Estimates, from a fitted model

Columns: ML-estimated enthalpy of formation from the elements [eV atom⁻¹]; ML-estimated shear modulus [GPa]; ML-estimated thermal conductivity [W/m·K]
SiH4 | 0.03 3.09 6.9
LiTlF4 | -2.3 23.4 1.80
Sn0.84Al0.16O2 | -2.1 102 23.4
In$_2$C$_3$ | 0.42 48.4 21.0
RhTlO$_3$ | -0.9 62 5.2
Pt3Si2 | -0.65 67 30.5
EuIS (No. 62) | -1.9 15.2 1.41
FeBa$_3$Se$_4$Cl | -1.9 18.2 0.85